Estimates, from a fitted model

For each compound: ML-estimated total thermal conductivity [W/(m K)]; ML-estimated volume per atom [Å³]; ML-estimated polycrystalline Young's modulus [gigapascals]
Ag₂RbI₃: 0.164 37.7 13.6
ZrNiO₃: 6.0 10.94 231
Ga₃CsF₁₀: 2.39 14.10 67
Fe3Ga2Si3O12 (Ia-3d): 3.91 9.85 208
Mn₂ZrP₁₂: 6.2 15.54 221
Gd₂SiAg₂S₂O₄: 1.12 15.67 105
SnZnAg₂Te₄: 1.17 31.1 42.8
GeMnS₂: 1.90 19.75 66
Ge₀.₉₁Sn₀.₀₉: 7.0 23.5 104
BeSiAs2: 63 18.75 142
Be₂SrP₂: 7.9 17.25 129
BiTlO₂: 1.86 19.65 39.4
K2CrH12S2O14: 1.31 10.59 31.7
Tb₂K₃I₆Cl₃ (P-3m1, no. 164): 0.53 38.2 18.4
ZnSc₂Te₄: 1.52 29.0 55
PtTe0.5Bi0.5: 19.1 21.9 70